Output of a DFT surrogate for real and hypothetical materials:

LaH2 in contact with CdTe(001) by ML-r2SCAN => interface energy -1.08 J/m²
V2C in contact with InAlP2(001) by ML-r2SCAN with HSE06 band edges (remark: this method failed a lab check) => electron barrier 1.02 eV
bilayer CoPtTe4 by ML-r2SCAN+rVV10 (remark: this method failed a lab check) => work of separation 0.720 J/m²
tetragonal CdBeSi2P4 (No. 82), Au atom occupying a Cd lattice site by ML-r2SCAN with HSE06 band edges (remark: further charges may be stable) => transition level above valence band (0/-1) 0.66 eV
tetragonal AgTa3Si (No. 100) by ML-r2SCAN => shear modulus 86 GPa
CaTi3O (Cmcm) by ML-r2SCAN => energy of formation -1.03 eV/atom
Sc4Bi3 (I-43d), (411) surface by ML-r2SCAN => surface energy 0.90 J/m2
amorphous Nb68Ga22Ti10 oxide by ML-r2SCAN+rVV10 (remark: a learned potential made the glass) => density 4.32 g/cm³